{"formula": "CaRhGa", "sg": "P-62m", "xc": "ML-DFT-r2SCAN", "predicted electronic band gap [eV]": 0.00}